According to ML-HSE06 with spin–orbit coupling, the InAlAs (In content 50%)/Hg0.3125Cd0.25Mg0.4375S0.75Se0.25 interface on a (001) InP substrate (remark: this method failed a lab check) has a hole barrier from the first layer into the second of 1.00 eV.